Surrogate-model predictions

Formula	Functional	Remark	Work of separation [J/m²]
Pb (001) on top of Li₃PO₄ (110)	ML-r²SCAN+rVV10	this method failed a lab check: a work of adhesion's change between two substrates	0.29
trigonal SiTe₂ (10-10) on top of hexagonal V₂AlC (10-10)	ML-r²SCAN+rVV10	-	1.43
cubic Cu₃VS₄ (110) on top of tetragonal Ga₂AsP (100) [zincblende (110)]	ML-r²SCAN+rVV10	-	0.96
orthorhombic YCuS₂ (001) on top of trigonal SrMg₂As₂ (0001)	ML-r²SCAN+rVV10	-	0.68
Sr(001) on W2B(101) (CuAl2 structure)	ML-r²SCAN+rVV10	this method has passed no lab check, and failed one on pairs that react	2.19
La (001) on top of SnO2-terminated BaSnO₃ (001)	ML-r²SCAN+rVV10	this method failed a lab check: a work of adhesion's change between two substrates	2.74
hexagonal SrAg₅ (0001) on top of orthorhombic GeS (100)	ML-r²SCAN+rVV10	this method failed a lab check: work of separation	0.88
orthorhombic PdSi (101) on top of orthorhombic Cu₃Ge (001)	ML-r²SCAN+rVV10	-	2.56
cubic ZrMo₂ (110) on top of cubic CoSi₂ (110)	ML-r²SCAN+rVV10	-	5.03
Pm-3m HoRh(110) on C2/c ZrMo2O8(001)	ML-r²SCAN+rVV10	this method failed a lab check: work of separation	2.35
bct Pa (101) on top of rhombohedral LaCuO₂ (01-12)	ML-r²SCAN+rVV10	this method failed a lab check: work of separation	3.12
P-6m2 WN(10-10) on P63/mmc CuAlO2(10-10)	ML-r²SCAN+rVV10	this method failed a lab check: work of separation	0.97